# Neural-network predictions for real and hypothetical materials

Mn4Al3V10Ir (P-4, tetragonal); ML-r²SCAN; electrical resistivity times electron mean free path (ρ·λ) for transport along the best axis: 19 ×10⁻¹⁶ Ω m²
Ti6Ag9Rh25 (Pbam, orthorhombic); ML-r²SCAN; electrical resistivity times electron mean free path (ρ·λ) for transport along the best axis: 10 ×10⁻¹⁶ Ω m²
Pt2CuSn (P-1); ML-r²SCAN; electrical resistivity times electron mean free path (ρ·λ) for transport along the best axis: 9 ×10⁻¹⁶ Ω m²
BaSr2Pd4 (Immm); ML-r²SCAN; electrical resistivity times electron mean free path (ρ·λ) for transport along the best axis: 32 ×10⁻¹⁶ Ω m²
Nb5ZrAl2 (P-4m2); ML-r²SCAN; electrical resistivity times electron mean free path (ρ·λ) for transport along the best axis: 11 ×10⁻¹⁶ Ω m²
SrCuN (P4/mmm); ML-r2SCAN+rVV10; electrical resistivity times electron mean free path (ρ·λ) for transport along the best axis: 202 ×10⁻¹⁶ Ω m²
Mn2ZrSi (Pca21, orthorhombic); ML-r²SCAN; electrical resistivity times electron mean free path (ρ·λ) for transport along the best axis: 25 ×10⁻¹⁶ Ω m²
LaZn2Sn2 (I4/mmm); ML-r²SCAN; electrical resistivity times electron mean free path (ρ·λ) for transport along the best axis: 11 ×10⁻¹⁶ Ω m²
TaNi5Bi2 (I4/mmm, tetragonal); ML-r2SCAN+rVV10; electrical resistivity times electron mean free path (ρ·λ) for transport along the best axis: 13 ×10⁻¹⁶ Ω m²
NiTe2 (R3m, rhombohedral); ML-r2SCAN+rVV10; electrical resistivity times electron mean free path (ρ·λ) for transport along the best axis: 15 ×10⁻¹⁶ Ω m²
AgFeNi4Sn2 (P4/mmm, tetragonal); ML-r²SCAN; electrical resistivity times electron mean free path (ρ·λ) for transport along the best axis: 11 ×10⁻¹⁶ Ω m²
Hf2PtAgNi4 (Amm2, orthorhombic); ML-r²SCAN; electrical resistivity times electron mean free path (ρ·λ) for transport along the best axis: 16 ×10⁻¹⁶ Ω m²
Sc3Au3Rh2 (P63/mcm, hexagonal); ML-r²SCAN; electrical resistivity times electron mean free path (ρ·λ) for transport along the best axis: 15 ×10⁻¹⁶ Ω m²
Y4Co17B3 (Cmmm, orthorhombic); ML-r²SCAN; electrical resistivity times electron mean free path (ρ·λ) for transport along the best axis: 18 ×10⁻¹⁶ Ω m²
Ba2CuSi2Ge2Rh3 (Fddd, orthorhombic); ML-r²SCAN; electrical resistivity times electron mean free path (ρ·λ) for transport along the best axis: 16 ×10⁻¹⁶ Ω m²
Ca2Cu2Ga3 (C2/m, monoclinic); ML-r²SCAN; electrical resistivity times electron mean free path (ρ·λ) for transport along the best axis: 13 ×10⁻¹⁶ Ω m²
AgAu7In2As2 (I4/mmm, tetragonal); ML-r²SCAN; electrical resistivity times electron mean free path (ρ·λ) for transport along the best axis: 11 ×10⁻¹⁶ Ω m²
L10-ordered FeAu; ML-r²SCAN; electrical resistivity times electron mean free path (ρ·λ) for transport along the best axis: 8 ×10⁻¹⁶ Ω m²
Y2TiRe3Os2C4 (P2/m, monoclinic); ML-r²SCAN; electrical resistivity times electron mean free path (ρ·λ) for transport along the best axis: 15 ×10⁻¹⁶ Ω m²
ZnGa8Ni2 (C2/m); ML-r²SCAN; electrical resistivity times electron mean free path (ρ·λ) for transport along the best axis: 11 ×10⁻¹⁶ Ω m²
La4Bi2AsS (P2/m, monoclinic); ML-r2SCAN+rVV10; electrical resistivity times electron mean free path (ρ·λ) for transport along the best axis: 31 ×10⁻¹⁶ Ω m²
Au3As (Cmcm, orthorhombic); ML-r²SCAN; electrical resistivity times electron mean free path (ρ·λ) for transport along the best axis: 16 ×10⁻¹⁶ Ω m²
Fe3Ga4Si (P-1, triclinic); ML-r²SCAN; electrical resistivity times electron mean free path (ρ·λ) for transport along the best axis: 25 ×10⁻¹⁶ Ω m²
Y5Fe19N12 (P-62m, hexagonal); ML-r²SCAN; electrical resistivity times electron mean free path (ρ·λ) for transport along the best axis: 34 ×10⁻¹⁶ Ω m²
La2MgSc9Co2Sn4 (P3m1, trigonal); ML-r²SCAN; electrical resistivity times electron mean free path (ρ·λ) for transport along the best axis: 35 ×10⁻¹⁶ Ω m²
La2MoNi3 (R-3m, rhombohedral); ML-r²SCAN; electrical resistivity times electron mean free path (ρ·λ) for transport along the best axis: 12 ×10⁻¹⁶ Ω m²
ordered CaAu2Ga0.5In1.5 (P-4m2, tetragonal); ML-r²SCAN; electrical resistivity times electron mean free path (ρ·λ) for transport along the best axis: 11 ×10⁻¹⁶ Ω m²
Ba2NaPdGe4 (Amm2, orthorhombic); ML-r²SCAN; electrical resistivity times electron mean free path (ρ·λ) for transport along the best axis: 16 ×10⁻¹⁶ Ω m²
Sc3PdSn3 (C2/m, monoclinic); ML-r²SCAN; electrical resistivity times electron mean free path (ρ·λ) for transport along the best axis: 21 ×10⁻¹⁶ Ω m²
ZnPtSc2 (Immm, orthorhombic); ML-r²SCAN; electrical resistivity times electron mean free path (ρ·λ) for transport along the best axis: 10 ×10⁻¹⁶ Ω m²
SrSc5Mg3 (P63/mcm, hexagonal); ML-r²SCAN; electrical resistivity times electron mean free path (ρ·λ) for transport along the best axis: 17 ×10⁻¹⁶ Ω m²
Ag5BiGa2 (P4/mmm); ML-r²SCAN; electrical resistivity times electron mean free path (ρ·λ) for transport along the best axis: 11 ×10⁻¹⁶ Ω m²